Estimates, from a fitted model

compound | ML-estimated band gap [electron-volts]
TbSbS2O8 (space group P21/m) | 4.81
HoCrO2.55S0.45 | 2.28
BaSc0.25In1.75O4 (barium scandium indium oxide) | 3.32
K0.9Rb0.1SbP2S6 | 2.82
Cd3PS4Cl | 2.79
CsAl2F3 (cesium aluminum fluoride) (space group Cmcm) | 2.49
Hg0.79Sr0.21Se | 1.06
Ge0.23Pb0.77Se | 0.33
Ba3Ta(AsO4)3 | 4.43
P0.92S0.08 | 1.51
K0.5Zn0.8Ge1.2Ga0.5N3 | 3.02
LiS2 (lithium sulfide) | 2.41
Ti0.95N0.05O2 | 3.17
YPt3S4 (yttrium platinum sulfide) | 0.94
NaInSiS4 | 3.34
In0.9Ho0.1Ag1.75Sb5.75Se11 | 0.93
Cs2NiS2(H2O)2 | 2.89
Nd4TiS4O4 | 1.23
KInGeO4 | 4.00
Co6Ge6O24H12 | 3.59
Ru0.94V0.06O1.9 | 0.58
Cs0.9K0.1Zn4As3 | 0.89
La0.75Y0.25Br3 (lanthanum yttrium bromide) | 5.15
MnCl0.4F1.6 | 8.66